RhGa on Si(110) by ML-r2SCAN with HSE06 band edges (remark: this method failed a lab check) => n-type SBH 0.62 eV
Ge (110) with a Hf2Ga overlayer by ML-r2SCAN with HSE06 band edges (remark: this method failed a lab check) => n-type SBH 0.49 eV
LuSi on GaN(000-1) by ML-r2SCAN with HSE06 band edges (remark: this method failed a lab check) => n-type SBH 0.65 eV
ZrZn on InAlAs2(001) by ML-r2SCAN with HSE06 band edges (remark: this method failed a lab check) => n-type SBH 0.46 eV
In2AsP (110) with a RuGa overlayer by ML-r2SCAN with HSE06 band edges (remark: this method failed a lab check) => n-type SBH -0.05 eV
Zn on H-terminated diamond(001) by ML-r2SCAN with HSE06 band edges (remark: this method failed a lab check) => n-type SBH 4.91 eV
3C-SiC (110) with a ZrNi3 overlayer by ML-r2SCAN with HSE06 band edges (remark: this method failed a lab check) => n-type SBH 0.62 eV
Zr3Au on AlN(000-1) by ML-r2SCAN with HSE06 band edges (remark: this method failed a lab check) => n-type SBH 1.20 eV
GaAs (001) with a Ru2B3 overlayer by ML-r2SCAN with HSE06 band edges (remark: this method failed a lab check) => n-type SBH 0.59 eV
O-terminated diamond (111) with a Sc5Sn3 overlayer by ML-r2SCAN with HSE06 band edges (remark: this method failed a lab check) => n-type SBH 3.76 eV
SiGe (001) with a Nb5Si3 overlayer by ML-r2SCAN with HSE06 band edges (remark: this method failed a lab check) => n-type SBH 0.58 eV
O-terminated diamond (110) with a TiP overlayer by ML-r2SCAN with HSE06 band edges (remark: this method failed a lab check) => n-type SBH 3.22 eV
InAlAs2 (001) with a PtGe overlayer by ML-r2SCAN with HSE06 band edges (remark: this method failed a lab check) => n-type SBH 0.64 eV
Hf2Si on GaSb(001) by ML-r2SCAN with HSE06 band edges (remark: this method failed a lab check) => n-type SBH 0.42 eV
ScGa2 on ZnO(10-10) by ML-r2SCAN with HSE06 band edges (remark: this method failed a lab check) => n-type SBH -0.39 eV
H-terminated diamond (110) with a HfGe overlayer by ML-r2SCAN with HSE06 band edges (remark: this method failed a lab check) => n-type SBH 4.84 eV